Approximate values from a learned model for real and hypothetical materials.

ML-r2SCAN+D3 predicts that a-As₂₂Ga₂₄S₃₉Sb₁₅ (remark: a learned potential made the glass) has a formation energy of -0.3 eV/atom. ML-r²SCAN gives a-La₂O₃-SiO₂-TiO₂-Al₂O₃ (28.5 mol% La₂O₃, 20.8 mol% TiO₂ and 10.4 mol% Al₂O₃, balance SiO₂) (remark: a learned potential made the glass) a formation energy of -3.4 eV/atom. ML-r²SCAN gives a-SiO₂-Al₂O₃ (29.9 mol% Al₂O₃, balance SiO₂) (remark: a learned potential made the glass) a formation energy of -3.0 eV/atom. ML-r²SCAN gives a-SiO₂-Al₂O₃-TiO₂ (25 mol% Al₂O₃ and 7.5 mol% TiO₂, balance SiO₂) (remark: a learned potential made the glass) a formation energy of -3.0 eV/atom. ML-r²SCAN gives amorphous Si56Ti23Rh15Ta6 oxide (remark: a learned potential made the glass) a formation energy of -2.8 eV/atom. ML-r²SCAN gives a-Si₀.₆₃Al₀.₃₇OxNy (N/(N+O) = 0.3) (remark: a learned potential made the glass) a formation energy of -2.3 eV/atom. ML-r2SCAN+D3 gives a-As₂₉Ge₉S₆₂ (remark: a learned potential made the glass) a formation energy of -0.1 eV/atom. ML-r²SCAN predicts that amorphous Si56Al44 oxynitride with 26% N (remark: a learned potential made the glass) has a formation energy of -2.4 eV/atom.